Estimates from a network trained on simulations (not first-principles results):

Ba1 Hg1 O2 in C2/m, no. 12 by ML-hybrid DFT (HSE06) -> sub-bandgap reflectance 0.094
Ga4Al3Ge14P7 in Pmm2 by ML-hybrid DFT (HSE06) -> sub-bandgap reflectance 0.289
F4 Pb1 Sn1 in P4/nmm, no. 129 by ML-r2SCAN and r2SCAN+rVV10 -> sub-bandgap reflectance 0.094
scheelite-type AgIO4 by ML-hybrid DFT (HSE06) -> sub-bandgap reflectance 0.111
As2 In1 Na5 O11 Sn1 in R3, no. 146 by ML-hybrid DFT (HSE06) -> sub-bandgap reflectance 0.070
Hg1 Mg1 S2 in Pmc2_1, no. 26 by ML-r2SCAN and r2SCAN+rVV10 -> sub-bandgap reflectance 0.161
Cs2 Hg2 O3 in Pnma, no. 62 by ML-r2SCAN and r2SCAN+rVV10 -> sub-bandgap reflectance 0.096
Sr2ZrWF14 in P21/m by ML-hybrid DFT (HSE06) -> sub-bandgap reflectance 0.0461